Rough figures, taken from calculations and perturbed at random.

In the case of an Y-for-Hf substitution complexed with a Ca-for-Hf substitution (Y_Hf–Ca_Hf) in baddeleyite-type hafnia, the metastable charge-state transition level (2-/3-) referenced to the VBM from approximate r2SCAN meta-GGA is 0.81 eV.
At the approximate r2SCAN (VASP, relaxed) level, the bulk-to-site segregation energy for B for Si in plane 1 (site 3, with 3 Co and 2 Si as neighbours) at a contact of amorphous Co0.50Si0.50 on Si, sample 4 is about 0.3 eV.
[approximate HSE06+SOC] The conduction band discontinuity ΔEc (positive if higher in Al0.1875Ga0.8125As0.875P0.125) for Al0.3125Ga0.6875As/Al0.1875Ga0.8125As0.875P0.125 on GaAs(001) is 0.1 eV.
[approximate r2SCAN meta-GGA] The [1 0 0] migration barrier for migration of the Zr interstitial in monoclinic hafnia (P21/c, q = +4) is about 1.80 eV.
For the valence band discontinuity ΔEv (positive if higher in GaS) for MoS2/GaS bilayer (remark: this method failed a lab check: barrier for holes), the approximate r2SCAN+rVV10 with HSE06 band edges value is about -0.81 eV.
In this work, the bulk-to-site segregation energy for the Si/amorphous Ti0.50Si0.50 interface (sample 11) with In in place of Si at site 1 of layer 1 (neighboring atoms: 3 Ti and 3 Si) at the approximate HSE06+SOC level is -1.7 eV.
In this work, the charge-state transition level (0/1-) referenced to the VBM for Be on Ga's site next to Ca on Ga's site in beta-Ga2O3 (C2/m) at the approximate PBE0 level is about 1.52 eV.
For reference, the approximate HSE06 hybrid DFT complex binding energy (EF = Ev + Eg/2, positive if bound) for Al on Hf's site next to Ba on Hf's site in monoclinic HfO2 (P21/c) is 0.94 eV.
The Em (3D, upper bound) for migration of the F interstitial in monoclinic hafnia (P21/c, q = +1) (remark: The r2SCAN search in 96 sites also met a path whose top is at only about 1.8 eV; At the highest saddle the closed shell isn't the lowest electronic state; If the spin changes on the way, to 2 unpaired electrons, the barrier in r2SCAN could be as low as 1.86 eV; If the spin changes on the way, to 2 unpaired electrons, the barrier in HSE06 could be as low as 2.31 eV), according to approximate r2SCAN meta-GGA, is 2.53 eV.
Entry for the crystalline NbZrN2/HfO2 interface, with 4.5 interfacial O atoms per nm² (remark: a learned potential made the glass): approximate r2SCAN meta-GGA rigid work of separation = 4.40 J m-2.
Modelling F at an interstitial site complexed with a Cl-for-C substitution (F_i–Cl_C) in 4H-silicon carbide with approximate HSE06 hybrid DFT, one finds that the complex binding energy (neutral pair from neutral constituents, positive if bound) is 3.82 eV.
The predicted band offset shift (In0.25Ga0.75As − GaAs) for interfacial B occupying Ga or In lattice sites in the In0.25Ga0.75As/GaAs(001) heterostructure (0.78×10¹⁴ cm⁻²), using approximate r2SCAN meta-GGA, is 0.01 eV.
Approximate r2SCAN (VASP, relaxed) predicts the electron barrier height shift for the Si/amorphous Ti0.50Si0.50 interface (sample 7) with Sn in place of Si at site 3 of layer 1 (neighboring atoms: 4 Ti and 2 Si) to be -0.1 eV.
The approximate HSE06 hybrid DFT complex binding energy (neutral pair from neutral constituents, positive if bound) for Li at an interstitial site complexed with a Lu-for-Hf substitution (Li_i–Lu_Hf) in monoclinic hafnia (P21/c) is about 5.43 eV.
Going by approximate r2SCAN meta-GGA, the metastable charge-state transition level (0/1-) referenced to the VBM for a Mg-for-Si substitution complexed with a F-for-C substitution (Mg_Si–F_C) in 4H-silicon carbide should be 1.36 eV.
For a system consisting of C in place of Ge or Si at the interface of Ge on Si(110) (1.59×10¹⁴ per cm²), the approximate HSE06 hybrid DFT change in band offsets (germanium relative to silicon) is about 0.0 eV.
When the AlGaAs (Al fraction 0.6875)–AlAs heterointerface, strained to Al0.6875Ga0.3125As (001) is treated with approximate HSE06+SOC, the valence band discontinuity ΔEv (positive if higher in Al0.6875Ga0.3125As) is 0.2 eV.
What does approximate HSE06 hybrid DFT give for the charge-state transition level (4+/3+) under the CBM of a N-for-O substitution complexed with a La-for-Zr substitution (N_O–La_Zr) in monoclinic zirconium dioxide (remark: the host may rearrange around La_Zr–N_O(+4))? 3.7 eV.
